Surrogate-model predictions

Mn5Ge3(10-10)/TbZn(100) by estimated r2SCAN+rVV10 -> work of separation per unit area 3.07 J m⁻²
P63/mmc Zn(10-10) on P21/m ZrTe3(001) by estimated r2SCAN+rVV10 -> work of separation per unit area 0.59 J m⁻²
Zn2PN3(100)/KAgO(101) by estimated r2SCAN+rVV10 -> work of separation per unit area 0.88 J m⁻²
CuAl2(110)/BaSiO3(001) by estimated r2SCAN+rVV10 (remark: this method failed a lab check: work of separation) -> work of separation per unit area 1.05 J m⁻²
In(101)/Zr3AlN(001) by estimated r2SCAN+rVV10 -> work of separation per unit area 2.28 J m⁻²
Ir(111)/ZnAl2S4(111) by estimated r2SCAN+rVV10 (remark: this method failed a lab check: work of separation) -> work of separation per unit area 1.9 J m⁻²
Fm-3m LaSe(100) on P4/mmm TaRu(110) by estimated r2SCAN+rVV10 -> work of separation per unit area 2.34 J m⁻²
P6/mmm YGa2(0001) on Fm-3m NdSe(100) by estimated r2SCAN+rVV10 -> work of separation per unit area 1.56 J m⁻²
Sr3V2O8(0001)/LaCuOS(001) by estimated r2SCAN+rVV10 -> work of separation per unit area 1 J m⁻²
Ti2AlN(0001)/AlB2-type YSi2(10-10) by estimated r2SCAN+rVV10 -> work of separation per unit area 3.72 J m⁻²
P63/mmc Tm(0001) on Pa-3 PdSb2(111) by estimated r2SCAN+rVV10 -> work of separation per unit area 3.33 J m⁻²
LaPb3(111)/CaMg2N2(0001) by estimated r2SCAN+rVV10 (remark: this method failed a lab check: work of separation) -> work of separation per unit area 1.11 J m⁻²
CoSi(100)/Gd2BiO2(001) by estimated r2SCAN+rVV10 -> work of separation per unit area 2.45 J m⁻²
MnPt(101)/TiAl3(101) by estimated r2SCAN+rVV10 -> work of separation per unit area 3.51 J m⁻²
Fm-3m GdSb(100) on I-42d SiO2(001) by estimated r2SCAN+rVV10 (remark: this method failed a lab check: work of separation) -> work of separation per unit area 1.72 J m⁻²
TiAl(101) in contact with TaN-terminated TaN(11−21) (ε-TaN type) by estimated r2SCAN+rVV10 (remark: this method has passed no lab check, and failed one on pairs that react) -> interface separation energy 3.24 J m⁻²
P63/mmc PtSb(10-10) on Fd-3m MgCu2(110) by estimated r2SCAN+rVV10 -> work of separation per unit area 2.1 J m⁻²
Cu3Sn(001)/PdGe(101) by estimated r2SCAN+rVV10 -> work of separation per unit area 1.88 J m⁻²
Mo3Ga(110)/Na(100) by estimated r2SCAN+rVV10 -> work of separation per unit area 1.62 J m⁻²
PtIn2(110)/YIr2(110) by estimated r2SCAN+rVV10 -> work of separation per unit area 2.95 J m⁻²
HoHg(111)/VRh3(100) by estimated r2SCAN+rVV10 -> work of separation per unit area 3.75 J m⁻²
CrB(010)/As2Te3(100) by estimated r2SCAN+rVV10 (remark: this method failed a lab check: work of separation) -> work of separation per unit area 3.12 J m⁻²
NbAs(101)/BaSe(100) by estimated r2SCAN+rVV10 (remark: this method failed a lab check: work of separation) -> work of separation per unit area 0.84 J m⁻²
P-3m1 Ni2In3(10-10) on Im-3m Nb(110) by estimated r2SCAN+rVV10 -> work of separation per unit area 3.33 J m⁻²
Pm-3m SmRh(110) on R-3m PtCoO2(01-12) by estimated r2SCAN+rVV10 -> work of separation per unit area 3.09 J m⁻²
LaRu2(110)/HfW2(100) by estimated r2SCAN+rVV10 -> work of separation per unit area 4.78 J m⁻²
Cmc21 BaZnF4(010) on P212121 BaSiO3(001) by estimated r2SCAN+rVV10 -> work of separation per unit area 0.57 J m⁻²
TiSi2(001) (Fddd)/TiIr3(111) by estimated r2SCAN+rVV10 -> work of separation per unit area 5.3 J m⁻²
CaPtO3(110)/c-BN(110) by estimated r2SCAN+rVV10 -> work of separation per unit area 2.23 J m⁻²
Al(110)/TaS2(0001) by estimated r2SCAN+rVV10 -> work of separation per unit area 1.54 J m⁻²
Ti2AlC(0001)/Hf(10-11) by estimated r2SCAN+rVV10 -> work of separation per unit area 3.95 J m⁻²
VP(10-10)/PaIr3(110) by estimated r2SCAN+rVV10 -> work of separation per unit area 3.9 J m⁻²